Machine-learning estimates, not calculations

monoclinic ZrO2 (P21/c), complex of an Al_Zr substitution and interstitial iron; ML-predicted HSE06; binding energy (positive if they attract) (between neutral defects) 3.77 eV